Values estimated by a neural network (not simulated directly)

With an ML model of a dielectric-dependent hybrid+SOC, we obtain for the β-Al0.5In0.25Ga1.25O3/β-Al0.75Ga1.25O3 interface grown on β-In0.25Ga1.75O3(001) (remark: this method failed a lab check) a band offset CBM(β-Al0.75Ga1.25O3) − CBM(β-Al0.5In0.25Ga1.25O3) of 0.4 eV.
With an ML model of a dielectric-dependent hybrid+SOC, we obtain for the β-Al0.75In0.25GaO3/β-AlGaO3 interface grown on β-Al0.25In0.25Ga1.5O3(010) (remark: this method failed a lab check) a band offset CBM(β-AlGaO3) − CBM(β-Al0.75In0.25GaO3) of 0.5 eV.
With an ML model of a dielectric-dependent hybrid+SOC, we obtain for the LaScO3/Ba0.5Pb0.5Hf0.75Ti0.25O3 interface grown on BiScO3(001) (remark: this method failed a lab check) a band offset CBM(Ba0.5Pb0.5Hf0.75Ti0.25O3) − CBM(LaScO3) of -1.9 eV.
Calculations on the PbHfO3/NaNbO3 interface grown on PbTiO3(001) with an ML model of a dielectric-dependent hybrid+SOC (remark: this method failed a lab check) yield a band offset CBM(NaNbO3) − CBM(PbHfO3) of -0.7 eV.
With an ML model of a dielectric-dependent hybrid+SOC, we obtain for the AgNbO3/PbHf0.25Ti0.75O3 interface grown on KTa0.75Sb0.25O3(001) (remark: this method failed a lab check) a band offset CBM(PbHf0.25Ti0.75O3) − CBM(AgNbO3) of 0.5 eV.
With an ML model of a dielectric-dependent hybrid+SOC, we obtain for the BaSnO3/Ba0.5Pb0.5ZrO3 interface grown on KTaO3(001) (remark: this method failed a lab check) a band offset CBM(Ba0.5Pb0.5ZrO3) − CBM(BaSnO3) of 1.7 eV.
Calculations on the SrZr0.5Ti0.5O3/AgTaO3 interface grown on NdGaO3(001) with an ML model of a dielectric-dependent hybrid+SOC (remark: this method failed a lab check) yield a band offset CBM(AgTaO3) − CBM(SrZr0.5Ti0.5O3) of -0.7 eV.
With an ML model of a dielectric-dependent hybrid+SOC, we obtain for the Y0.5Bi0.5InO3/SrZrO3 interface grown on Ba0.5Sr0.5TiO3(001) (remark: this method failed a lab check) a band offset CBM(SrZrO3) − CBM(Y0.5Bi0.5InO3) of 0.4 eV.
Calculations on the β-Ga2O3/β-Al1.5In0.5O3 interface grown on β-Al0.5In0.5GaO3(010) with an ML model of a dielectric-dependent hybrid+SOC (remark: this method failed a lab check) yield a band offset CBM(β-Al1.5In0.5O3) − CBM(β-Ga2O3) of 0.9 eV.
With an ML model of a dielectric-dependent hybrid+SOC, we obtain for the β-Al0.5In0.25Ga1.25O3/β-Al0.5Ga1.5O3 interface grown on β-Al1.5Ga0.5O3(−201) (remark: this method failed a lab check) a band offset CBM(β-Al0.5Ga1.5O3) − CBM(β-Al0.5In0.25Ga1.25O3) of 0.2 eV.
Calculations on the β-Al1.5Ga0.5O3/β-Al0.75In0.5Ga0.75O3 interface grown on β-Al0.25Ga1.75O3(−201) with an ML model of a dielectric-dependent hybrid+SOC (remark: this method failed a lab check) yield a band offset CBM(β-Al0.75In0.5Ga0.75O3) − CBM(β-Al1.5Ga0.5O3) of -1.1 eV.
Calculations on SrZrO3/PbTiO3 on LaAl0.75Y0.25O3(001) with an ML model of a dielectric-dependent hybrid+SOC (remark: this method failed a lab check) yield a band offset CBM(PbTiO3) − CBM(SrZrO3) of -1.9 eV.
Calculations on the LaScO3/Y0.5Bi0.5ScO3 interface grown on YGa0.25Lu0.75O3(001) with an ML model of a dielectric-dependent hybrid+SOC (remark: this method failed a lab check) yield a band offset CBM(Y0.5Bi0.5ScO3) − CBM(LaScO3) of -1.1 eV.
Calculations on the Sr0.5Pb0.5TiO3/La0.5Bi0.5ScO3 interface grown on SrSnO3(001) with an ML model of a dielectric-dependent hybrid+SOC (remark: this method failed a lab check) yield a band offset CBM(La0.5Bi0.5ScO3) − CBM(Sr0.5Pb0.5TiO3) of 1.0 eV.
Calculations on β-Al0.75In0.5Ga0.75O3/β-Ga2O3 on β-Al0.75Ga1.25O3(010) with an ML model of a dielectric-dependent hybrid+SOC (remark: this method failed a lab check) yield a band offset CBM(β-Ga2O3) − CBM(β-Al0.75In0.5Ga0.75O3) of 0.1 eV.
Calculations on the KNbO3/K0.5Na0.5SbO3 interface grown on NaTa0.5Sb0.5O3(001) with an ML model of a dielectric-dependent hybrid+SOC (remark: this method failed a lab check) yield a band offset CBM(K0.5Na0.5SbO3) − CBM(KNbO3) of -0.9 eV.
With an ML model of a dielectric-dependent hybrid+SOC, we obtain for the BaTiO3/PbTi0.75Ge0.25O3 interface grown on Ba0.5Ca0.5TiO3(001) (remark: this method failed a lab check) a band offset CBM(PbTi0.75Ge0.25O3) − CBM(BaTiO3) of 0.2 eV.
Calculations on the KTaO3/K0.5Na0.5TaO3 interface grown on Ba0.5Ca0.5TiO3(001) with an ML model of a dielectric-dependent hybrid+SOC (remark: this method failed a lab check) yield a band offset CBM(K0.5Na0.5TaO3) − CBM(KTaO3) of 0.2 eV.
Calculations on K0.5Ag0.5NbO3/K0.5Na0.5Ta0.25Nb0.75O3 on CaZrO3(001) with an ML model of a dielectric-dependent hybrid+SOC (remark: this method failed a lab check) yield a band offset CBM(K0.5Na0.5Ta0.25Nb0.75O3) − CBM(K0.5Ag0.5NbO3) of 0.1 eV.
With an ML model of a dielectric-dependent hybrid+SOC, we obtain for the PbHf0.75Ti0.25O3/SrSnO3 interface grown on LaScO3(001) (remark: this method failed a lab check) a band offset CBM(SrSnO3) − CBM(PbHf0.75Ti0.25O3) of -0.5 eV.
With an ML model of a dielectric-dependent hybrid+SOC, we obtain for the AgNbO3/KNbO3 interface grown on Sr0.5Pb0.5ZrO3(001) (remark: this method failed a lab check) a band offset CBM(KNbO3) − CBM(AgNbO3) of 0.0 eV.
Calculations on the BiLuO3/PbSnO3 interface grown on LaSc0.5In0.5O3(001) with an ML model of a dielectric-dependent hybrid+SOC (remark: this method failed a lab check) yield a band offset CBM(PbSnO3) − CBM(BiLuO3) of -1.0 eV.
With an ML model of a dielectric-dependent hybrid+SOC, we obtain for the β-Ga2O3/β-Al0.25Ga1.75O3 interface grown on β-Al1.25Ga0.75O3(001) (remark: this method failed a lab check) a band offset CBM(β-Al0.25Ga1.75O3) − CBM(β-Ga2O3) of 0.2 eV.
Calculations on the K0.5Na0.5TaO3/AgNbO3 interface grown on Ba0.5Ca0.5HfO3(001) with an ML model of a dielectric-dependent hybrid+SOC (remark: this method failed a lab check) yield a band offset CBM(AgNbO3) − CBM(K0.5Na0.5TaO3) of -0.7 eV.
With an ML model of a dielectric-dependent hybrid+SOC, we obtain for the SrHfO3/BaZr0.75Sn0.25O3 interface grown on KSbO3(001) (remark: this method failed a lab check) a band offset CBM(BaZr0.75Sn0.25O3) − CBM(SrHfO3) of -0.6 eV.
Calculations on SrSnO3/SrZr0.25Sn0.75O3 on SrTiO3(001) with an ML model of a dielectric-dependent hybrid+SOC (remark: this method failed a lab check) yield a band offset CBM(SrZr0.25Sn0.75O3) − CBM(SrSnO3) of 1.1 eV.
Calculations on the β-Al0.5In0.5GaO3/β-Al0.5Ga1.5O3 interface grown on β-Al0.5Ga1.5O3(001) with an ML model of a dielectric-dependent hybrid+SOC (remark: this method failed a lab check) yield a band offset CBM(β-Al0.5Ga1.5O3) − CBM(β-Al0.5In0.5GaO3) of 0.5 eV.
Calculations on Sr0.5Pb0.5HfO3/Ba0.5Pb0.5Hf0.5Ti0.5O3 on PbSnO3(001) with an ML model of a dielectric-dependent hybrid+SOC (remark: this method failed a lab check) yield a band offset CBM(Ba0.5Pb0.5Hf0.5Ti0.5O3) − CBM(Sr0.5Pb0.5HfO3) of -0.9 eV.
Calculations on the BaHf0.5Ge0.5O3/KNbO3 interface grown on LaAl0.5Y0.5O3(001) with an ML model of a dielectric-dependent hybrid+SOC (remark: this method failed a lab check) yield a band offset CBM(KNbO3) − CBM(BaHf0.5Ge0.5O3) of -3.2 eV.
With an ML model of a dielectric-dependent hybrid+SOC, we obtain for the KTaO3/NaTaO3 interface grown on CaZrO3(001) (remark: this method failed a lab check) a band offset CBM(NaTaO3) − CBM(KTaO3) of 0.3 eV.
Calculations on the Ba0.5Ca0.5Sn0.5Ti0.5O3/Sr0.5Ca0.5Sn0.25Ti0.75O3 interface grown on SrTiO3(001) with an ML model of a dielectric-dependent hybrid+SOC (remark: this method failed a lab check) yield a band offset CBM(Sr0.5Ca0.5Sn0.25Ti0.75O3) − CBM(Ba0.5Ca0.5Sn0.5Ti0.5O3) of -0.9 eV.
Calculations on the BaTiO3/K0.5Na0.5SbO3 interface grown on KTa0.25Nb0.75O3(001) with an ML model of a dielectric-dependent hybrid+SOC (remark: this method failed a lab check) yield a band offset CBM(K0.5Na0.5SbO3) − CBM(BaTiO3) of -1.9 eV.